Estimated by a model fitted to DFT

F-43m YPtSb(110) on Fm-3m Be2C(111) by ML-estimated r²SCAN+rVV10 => work of separation 0.97 J m⁻²
P63/mmc Ti3AlC2(0001) on P6/mmm YSi2(11-20) by ML-estimated r²SCAN+rVV10 => work of separation 3.13 J m⁻²
Pm-3m CuAu3 (100) deposited on P-4m2 HgCdTe2 (001) [zincblende (100)] by ML-estimated r²SCAN+rVV10 (remark: this method failed a lab check: work of separation) => work of separation 1.03 J m⁻²
Pnma TiSi (110) deposited on R-3m LaSb5O12 (10-14) by ML-estimated r²SCAN+rVV10 (remark: this method failed a lab check: work of separation) => work of separation 2.44 J m⁻²
P4_2/n Nb3Si (110) deposited on I4/mmm In (101) by ML-estimated r²SCAN+rVV10 => work of separation 2.77 J m⁻²
Pm-3m TiRu(111) on Pnma Sr2Sn(100) by ML-estimated r²SCAN+rVV10 (remark: this method failed a lab check: work of separation) => work of separation 2.08 J m⁻²
Fm-3m Ca (110) deposited on R-3 TiNb3O6 (10-11) by ML-estimated r²SCAN+rVV10 (remark: this method failed a lab check: work of separation) => work of separation 1.9 J m⁻²
P2_1/m PbTi3O7 (001) deposited on R-3m RbTmO2 (10-14) by ML-estimated r²SCAN+rVV10 => work of separation 1.61 J m⁻²
Im-3m W (100) deposited on I4/mmm Ba4Sb2O (001) by ML-estimated r²SCAN+rVV10 (remark: this method failed a lab check: work of separation) => work of separation 1.58 J m⁻²
Fm-3m Au (110) deposited on Im-3m Na (111) by ML-estimated r²SCAN+rVV10 => work of separation 1.88 J m⁻²
I41/amd Mo2N(100) on I41md NbP(103) by ML-estimated r²SCAN+rVV10 => work of separation 3.04 J m⁻²
Pm-3m Ti3AlN(110) on Pnma LaInO3(100) by ML-estimated r²SCAN+rVV10 (remark: this method failed a lab check: work of separation) => work of separation 3.65 J m⁻²
P6_3/mmc Ti2InN (0001) deposited on Pm-3m TmTl (110) by ML-estimated r²SCAN+rVV10 => work of separation 3.02 J m⁻²
P4mm PbTiO3(100) on Pbcn CaB2O4(001) by ML-estimated r²SCAN+rVV10 => work of separation 1.22 J m⁻²
Fddd TiSi2 (010) deposited on P-3m1 Mg3Sb2 (10-11) by ML-estimated r²SCAN+rVV10 (remark: this method failed a lab check: work of separation) => work of separation 1.19 J m⁻²
Pnma IrSi (101) deposited on P6_3/mmc Er (0001) by ML-estimated r²SCAN+rVV10 => work of separation 3.79 J m⁻²